# Values estimated by a neural network for real and hypothetical materials

Formula & Space group & System & Theory & Result \\
\hline
Ba$_{2}$Zn$_{2}$BrF$_{7}$ & P2$_{1}$/m, no. 11 & T/K = 300 & ML-r2SCAN+U & isotopically pure lattice thermal conductivity 1.15 W m⁻¹ K⁻¹ \\
K$_{3}$AlGa$_{2}$Hg$_{2}$Te$_{8}$ & C2/c, no. 15 & - & ML-r2SCAN+rVV10 & average lattice thermal conductivity κ$_{L}$ at 300 K without isotope scattering (Boltzmann transport equation, r2SCAN) 0.317 W m⁻¹ K⁻¹ \\
NiGaF$_{5}$ & Immm, no. 71 & T/K = 300 & ML-r2SCAN+U & isotopically pure lattice thermal conductivity 7.5 W m⁻¹ K⁻¹ \\
YLu(VO$_{4}$)$_{2}$ & I$\bar{4}$m2, no. 119 & T/K = 300 & ML-r2SCAN & isotopically pure lattice thermal conductivity 5.5 W m⁻¹ K⁻¹ \\